Estimates for ideal, clean interfaces

* Pm-3m NbO(110) on I41/amd ScPO4(100): ML-estimated r²SCAN+rVV10 (remark: this method failed a lab check: work of separation) ideal work of separation 1.4 J m-2
* Fm-3m TbAs(100) on Pnma BeAl2O4(010): ML-estimated r²SCAN+rVV10 (remark: this method failed a lab check: work of separation) ideal work of separation 1.09 J m-2